Machine-learning estimates, not calculations

bixbyite In2O3, Zn-on-In substitution next to Ca occupying one In site by estimated HSE06 -> binding energy at E_F = the host's own trapped hole's level 0.86 eV
hexagonal La2O3, nearest-neighbour configuration of the Cu interstitial and C on the O sublattice by ML-estimated HSE06 -> complex binding energy, C_O(0) + Cu_i(+1) → C_O–Cu_i(+1) 0.87 eV
4H-SiC (space group P63mc), beryllium at a silicon site next to an extra, interstitial nitrogen atom by ML-HSE06 -> binding energy (positive if they attract) (Be_Si(-2) + N_i(0) → Be_Si–N_i(-2)) 0.95 eV
rutile SnO2, Mg substituting for Sn and Zn occupying one Sn site side by side by surrogate HSE06 -> defect-pair binding energy for Mg_Sn(0) + Zn_Sn(0) → Mg_Sn–Zn_Sn(0) 1.54 eV
h-BN (space group P63/mmc), Na on B's site next to Y on B's site by ML-HSE06 -> binding energy (positive if they attract) (Na_B(0) + Y_B(0) → Na_B–Y_B(0)) 1.99 eV
cuprite Cu2O, extra, interstitial N atom beside a C atom at an interstitial site by ML-HSE06 -> neutral binding energy 2.21 eV
C (space group Fd-3m), substitutional lithium on the carbon sublattice paired with a lithium interstitial by estimated HSE06 -> binding energy evaluated at the conduction band's bottom 4.3 eV
B4 ZnO, substitutional Si on the Zn site and Nb substituting for Zn side by side by ML-estimated HSE06 -> neutral-state association energy -0.92 eV